Estimated by a model fitted to DFT

estimated HSE06 predicts that a complex of the Zr-on-Al substitution and In on the Al sublattice at nearest-neighbour separation in α-Al2O3 (R-3c) has a binding energy evaluated at the conduction band's bottom of 0.83 eV.

estimated HSE06 gives substitutional Be on the Sn site paired with a single Sb atom replacing Sn at nearest-neighbour distance in rutile SnO2 a Fermi-level-dependent binding energy at the conduction band's bottom of 0.99 eV.

estimated HSE06 gives the Fe_Al substitutional defect with the Zr-on-Al substitution as its nearest neighbour in w-AlN a reaction energy gain for Fe_Al(-1) + Zr_Al(0) → Fe_Al–Zr_Al(-1) of 0.64 eV.

estimated HSE06 gives the 1NN complex of Cr at an interstitial site with the Sc_Ga substitutional defect in β-Ga2O3 (C2/m) a binding energy (positive if they attract) (Sc_Ga(0) + Cr_i(0) → Sc_Ga–Cr_i(0)) of 0.18 eV.

ML-HSE06 predicts that C at an interstitial site immediately neighbouring the Zn-on-W substitution in bulk 2H-WS2 has a complex binding energy for total charge +1 of 2.45 eV.

ML-predicted HSE06 gives the Ag_Zn-Cu_i complex in wurtzite ZnO a binding energy (positive if they attract) (Ag_Zn(-1) + Cu_i(+1) → Ag_Zn–Cu_i(0)) of 0.96 eV.

ML-predicted HSE06 predicts that Zn on Si's site next to a vacancy of Si in zinc-blende SiGe (F-43m) (an ordered alloy) has a complex binding energy, Zn_Si(-1) + v_Si(0) → Zn_Si–v_Si(-1) of 0.62 eV.

ML-HSE06 predicts that a single Si atom replacing Hf and Fe at a site normally held by Hf side by side in monoclinic HfO2 (P21/c) has a binding energy with the Fermi level at the host's own trapped hole's level of 0.17 eV.

ML-estimated HSE06 predicts that the C interstitial in the first coordination shell of the Ge_Ga substitutional defect in wurtzite GaN (P63mc) has a pair binding energy at total charge +2 of -0.57 eV.

ML-estimated HSE06 predicts that Si at an O site beside S replacing an O atom in bixbyite In2O3 (Ia-3) has a binding energy for S_O(0) + Si_O(+4) → S_O–Si_O(+4) of 0.56 eV.

ML-predicted HSE06 gives the Cl_O-Cu_i complex in monoclinic ZrO2 a binding energy evaluated at the conduction band's bottom of 0.58 eV.

surrogate HSE06 gives a Ca_Ga substitution next to a vacancy on the As site in ZB GaAs a binding energy (attraction positive) for Ca_Ga(-1) + v_As(+1) → Ca_Ga–v_As(0) of 1.2 eV.

ML-predicted HSE06 gives N on P's site next to interstitial Cu in zinc-blende InP (F-43m) a E_B (neutral) of 0.12 eV.

ML-predicted HSE06 gives the Cl_i defect next to a single Mn interstitial in Si-I a binding energy of the complex formed via Cl_i(0) + Mn_i(0) → Cl_i–Mn_i(0) of 1.31 eV.

ML-HSE06 gives the Cl_O-P_Ce pair in cubic CeO2 a pair binding energy at total charge +2 of 0.94 eV.

ML-HSE06 gives the Zn-on-In substitution paired with a single Co interstitial at nearest-neighbour distance in CuAu-I ordered InGaAs2 (an ordered alloy) a binding energy for E_F pinned at mid-gap of 0.55 eV.

ML-estimated HSE06 predicts that a C_i interstitial beside substitutional C on the O sublattice in hexagonal La2O3 has a binding energy for C_O(+4) + C_i(+4) → C_O–C_i(+8) of -1.66 eV.

surrogate HSE06 gives Zn on Ti's site next to interstitial Mn in tetragonal SrTiO3 an energy gain upon Zn_Ti(-2) + Mn_i(+2) → Zn_Ti–Mn_i(0) of 0.63 eV.

ML-predicted HSE06 predicts that the V_Si-Co_i pair in 4H-SiC has a binding energy (positive if they attract) (v_Si(-2) + Co_i(0) → v_Si–Co_i(-2)) of 4.03 eV.

surrogate HSE06 predicts that Lu on Mg's site next to interstitial H in MgO (Fm-3m) has a binding energy (positive if they attract) (Lu_Mg(+1) + H_i(+1) → Lu_Mg–H_i(+2)) of -0.46 eV.

estimated HSE06 predicts that Nb substituting for Ca and P occupying one Ca site side by side in fluorite CaF2 has a defect-pair binding energy for Nb_Ca(-1) + P_Ca(-3) → Nb_Ca–P_Ca(-4) of 1.1 eV.

surrogate HSE06 predicts that Cd on Cu's site next to N on O's site in cuprite Cu2O has a binding energy (Fermi level at the conduction band's bottom) of 0.41 eV.

ML-HSE06 gives a complex of an As atom occupying a C site and Te in place of one C atom in C (Fd-3m) a binding energy for As_C(0) + Te_C(0) → As_C–Te_C(0) of 0.99 eV.

ML-predicted HSE06 predicts that the Ca_Si-P_Si pair in α-quartz SiO2 (P3221) has a fixed-charge binding energy for Ca_Si(-1) + P_Si(+1) → Ca_Si–P_Si(0) of 1.89 eV.

surrogate HSE06 gives W replacing a Si atom paired with a F interstitial in orthorhombic Si2N2O a binding energy at E_F = mid-gap of 1.37 eV.